{"compound": "monoclinic Sc-Rh-Ga compound ScRh3Ga2", "space_group": "C2/m, monoclinic", "method": "ML-r2SCAN meta-GGA", "estimated band gap [eV]": 0.00}
{"compound": "R-3m Te(0001) on I4/mmm Ba2HfS4(001)", "method": "ML-r²SCAN+rVV10 with HSE06 band edges", "remark": "this method failed a lab check", "Schottky barrier Φn [eV]": 0.56}
{"compound": "Al4Ge3O12", "space_group": "P2/m", "method": "ML-r2SCAN meta-GGA", "modulus of rigidity (G) [GPa]": 113}
{"compound": "LaB2C2", "space_group": "P4/mbm", "method": "ML-r2SCAN meta-GGA", "Drude plasma frequency [eV]": 4.82}
{"compound": "rhombohedral Bi4Sb3Te", "space_group": "R-3c, rhombohedral", "method": "ML-HSE06 hybrid DFT", "estimated band gap [eV]": 0.00}
{"compound": "Zr10Sn3Bi3", "space_group": "P-62m", "system": "(30-31) surface", "method": "ML-r²SCAN+rVV10", "surface energy γ [J/m²]": 1.50}
{"compound": "SrAc4Se3O2F4", "space_group": "P-3m1", "method": "ML-r2SCAN meta-GGA", "conduction-band effective mass [mₑ]": 0.61}
{"compound": "orthorhombic K2U7O22 (potassium uranium oxide)", "space_group": "Pbam, orthorhombic", "system": "(010) surface, from the bulk band edges", "method": "ML-r2SCAN meta-GGA", "ionization potential (IP) [eV]": 5.87}
{"compound": "ScAlO3(110) [Pnma] with an Ag(111) [Fm-3m] overlayer", "method": "ML-r²SCAN+rVV10", "remark": "this method failed a lab check", "work of separation per unit area [J/m²]": 0.82}
{"compound": "trigonal Mn2IrO6 (manganese iridium oxide)", "space_group": "P321, trigonal", "method": "ML-r²SCAN+U", "Drude plasma frequency [eV]": 0.74}
{"compound": "RuGe(100) [P213] with a Ca4As2O(001) [I4/mmm] overlayer", "method": "ML-r²SCAN+rVV10", "remark": "this method failed a lab check", "work of separation per unit area [J/m²]": 1.88}
{"compound": "hexagonal MnTi3S6 (manganese titanium sulfide)", "space_group": "P6322, hexagonal", "system": "(0001) surface", "method": "ML-RPBE", "*CO adsorption energy ΔE from RPBE [eV]": -0.77}